Rough figures, taken from calculations and perturbed at random

Compound & Space group & System & Theory & Remark & Result \\
\hline
hexagonal La2O3 & - & single H interstitial paired with interstitial O at nearest-neighbour distance & approximate HSE06 & - & E_B (neutral) 1.98 eV \\
α-Al2O3 & R-3c & F on O's site next to Mg on Al's site & approximate HSE06 & - & transition level above valence band (+1/0) 0.03 eV \\
monoclinic HfO2 & - & complex of S at an O site and Sr on the Hf site & approximate HSE06 & - & binding energy evaluated at mid-gap 0.4 eV \\
monoclinic ZrO2 & - & H at an interstitial site adjacent to one O atom in an interstitial position & approximate HSE06 & - & binding energy of the -3 complex -0.28 eV \\
2H-AlN & - & Hf on the Al sublattice immediately neighbouring a single Si atom replacing Al & approximate HSE06 & - & complex binding energy for total charge 0 0.75 eV \\
beta-Ga2O3 & - & C_O-Ca_Ga pair & approximate HSE06 & the host may rearrange around C_O–Ca_Ga(+1) & location of ε(+1/0) above the valence band edge 2.38 eV \\
InGaZnO4 & P2/m & complex of Al in place of one Zn atom and a Li_Zn substitution, an ordered alloy & approximate HSE06 & - & ε(+1/0) − E_V 0.92 eV \\
cubic BN & - & Ru on interstitial sites in the +2 charge state & approximate r2SCAN & - & diffusion barrier (in all three dimensions) 3.41 eV \\
SiGe, ordered as zinc blende (the real alloy is random) & - & H_i defect paired with the Ge monovacancy at nearest-neighbour distance & approximate HSE06 & v_Ge–H_i(-1) can rearrange into a lower defect; v_Ge–H_i(-2) can rearrange into a lower defect & ε(-1/-2) above the valence band maximum 1.1 eV \\
cubic CaF2 & - & V_Ca-F_i pair & approximate HSE06 & the host may rearrange around v_Ca–F_i(+1) & energy of the +1/0 transition below the conduction band bottom 8.2 eV \\
diamond cubic Si & - & Pt on Si's site next to a vacancy of Si & approximate HSE06 & the host may rearrange around v_Si(-2) & binding energy evaluated at the conduction band's bottom 4.14 eV \\
zinc-blende GaAs & F-43m & Zn-on-Ga substitution next to H at an interstitial site & approximate HSE06 & - & binding energy evaluated at the conduction band's bottom -0.39 eV \\
low quartz (SiO2) & - & Sn_Si substitutional defect immediately neighbouring a single S atom replacing O & approximate HSE06 & - & energy gain upon S_O(0) + Sn_Si(0) → S_O–Sn_Si(0) 0.74 eV \\
HfZrO4 & Pc & 1NN complex of one Ga atom in place of a host Hf atom with Y on the Hf sublattice, an ordered alloy & approximate HSE06 & the host may rearrange around Ga_Hf–Y_Hf(+2); the host may rearrange around Ga_Hf(+1); the host may rearrange around Y_Hf(+1) & binding energy when E_F lies at the host's own trapped hole's level 0.93 eV \\
wurtzite GaN & - & first-neighbour pair formed by the N vacancy and P occupying one N site & approximate HSE06 & - & pair binding energy (P_N(0) + v_N(+3) → P_N–v_N(+3)) -0.03 eV \\
cubic Sc2O3 & Ia-3 & vacancy on the O sublattice in the first coordination shell of the O monovacancy & approximate HSE06 & - & +4/+3 charge-state transition energy above the VBM 2.42 eV \\
cubic ZnTe & - & P atom occupying a Te site next to a H_i interstitial & approximate HSE06 & - & binding energy in the neutral charge state 2.8 eV \\
c-In2O3 & - & Ga_In-Zn_In pair & approximate HSE06 & - & equilibrium binding energy at mid-gap -0.07 eV \\
anatase TiO2 & - & H interstitial carrying total charge +1 & approximate r2SCAN & - & migration energy (within the (0 0 1) plane) 0.28 eV \\
4H-SiC & - & complex of a N atom occupying a C site and substitutional Sc on the Si sublattice & approximate HSE06 & - & binding energy (positive if they attract) (between neutral defects) 4.66 eV \\
orthorhombic Si2N2O & - & interstitial Ta with charge +2, unpaired electrons: 3 & approximate HSE06 & - & migration barrier (along [0 0 1]) 1.24 eV \\
tetragonal SrTiO3 & - & 1NN complex of a vacancy on the O sublattice with a vacancy on the Ti sublattice & approximate HSE06 & sensitive to the host's soft mode; the perfect host can distort, which the reference lacks; v_Ti can rearrange into a lower defect & Fermi-level-dependent binding energy at the conduction band's bottom 1.19 eV \\
C & Fd-3m & vacancy on the C sublattice paired with a single H interstitial at nearest-neighbour distance & approximate HSE06 & - & fixed-charge binding energy for v_C(-1) + H_i(0) → v_C–H_i(-1) 6.07 eV \\
rutile SnO2 & P42/mnm & F_O-V_Sn complex & approximate HSE06 & the host may rearrange around F_O–v_Sn(0); F_O–v_Sn can rearrange into a lower defect; the host may rearrange around v_Sn(-1); v_Sn can rearrange into a lower defect & binding energy (positive if they attract) (F_O(+1) + v_Sn(-1) → F_O–v_Sn(0)) 1.91 eV \\